Estimates, from a fitted model

# ML-estimated bandgap [eV]
HgRb2B9O9 3.67
Ag2TiBa2O5 2.79
Sm1.9Tb0.1Ti2O7 3.54
Zr3O8 4.71
SnEr3Br11 3.56
Na2Cr0.02Mo0.98O4 4.44
PtRb2I3Cl3 1.49
Ni2CuV2O8 2.06
ZrSi0.23Ge0.77O4 5.84
CoSi3Sb3 0.67
Ru0.6Os0.4S1.97 1.52
K3BiP2O8 (space group P21) 4.07
PtNa2S2O9 2.49
SmH3C2.7Ru0.3O6 3.37
Ta3.96Nb0.04GaSe8 0.08
RbCdInSe3 2.23
Mg1.8Co0.2TiO4 2.90
InAlTl2S4 2.50
Pb3Bi3Ta2N3O11 2.32
InSb2S2.4Se1.6Br 1.65
AlKS2 4.48
In3Y3Ce2Ba6Te18 1.14
ZnCs6Ge2As2Se11 1.88
Rb2TeBr2.5Cl3.5 2.23